Surrogate-model predictions

compound, space group, system, method, remark, result
3C-carborundum, -, Be(Si)-B(Si) pair, estimated hybrid DFT (HSE06), shallow levels aren't counted, transition level above valence band (0/-1) 0.49 eV
monoclinic HfO2, P21/c, interstitial Cu next to interstitial Cu, ML-hybrid DFT (HSE06), -, binding energy (positive if they attract) (Cu_i(-1) + Cu_i(+1) → Cu_i–Cu_i(0)) 1.02 eV
2H-moly disulfide, -, W(Mo)-Li(Mo) pair, estimated hybrid DFT (HSE06), -, binding energy (positive if they attract) (Fermi level at mid-gap) 0.04 eV
gallium monophosphide, -, Be(i)-Se(P) pair, estimated hybrid DFT (HSE06), shallow levels aren't counted, transition level above valence band (+3/+1) 0.6 eV
gallium monoarsenide, -, Sr(Ga)-Lu(Ga) pair, ML-predicted hybrid DFT (HSE06), -, binding energy (positive if they attract) (Lu_Ga(0) + Sr_Ga(-1) → Lu_Ga–Sr_Ga(-1)) -0.02 eV
zirconium(IV) oxide, P21/c, "Si(i) diffusion, monoclinic, net charge 0", ML-predicted hybrid DFT (HSE06), -, migration barrier 2.23 eV
zinc-blende CdTe, F-43m, C on Te's site next to interstitial Na, ML-estimated hybrid DFT (HSE06), -, binding energy (positive if they attract) (between neutral defects) 1.39 eV
beta-Ga2O3, C2/m, Al on Ga's site next to Mo on Ga's site, surrogate hybrid DFT (HSE06), shallow levels aren't counted, transition level above valence band (+2/+1) 2.04 eV